Output of a DFT surrogate for known or invented materials (not calculations)

the (210) LaY6In surface in P4/mmm, No. 123 was studied in ML-r²SCAN, where its surface energy γ equals 1.01 J/m².

Within ML-r2SCAN+D4, the (011) surface of Br3F8 in P21/c is found to have a surface energy γ of 0.15 J/m².

Within ML-r²SCAN, the (110) BaCu3Al2 surface in Cmcm, No. 63 is found to have a surface energy γ of 0.92 J/m².

Within ML-r2SCAN+rVV10, the (110) CsRbK2OBr2 surface in I4mm, No. 107 is found to have a surface energy γ of 0.26 J/m².

the (01-15) Ta8MgTi9B36 surface in R-3m, No. 166 was studied in ML-r²SCAN, where its surface energy γ equals 2.93 J/m².

Within ML-r²SCAN, the (001) surface of V2Nb in Cmme is found to have a surface energy γ of 2.41 J/m².

the (001) BaNiTe2 surface in P4/nmm, No. 129 was studied in ML-r2SCAN+rVV10, where its surface energy γ equals 0.37 J/m².

the (100) ordered Sn0.5Ge0.5O2 surface in P-42_1m, No. 113 was studied in ML-r²SCAN, where its surface energy γ equals 1.26 J/m².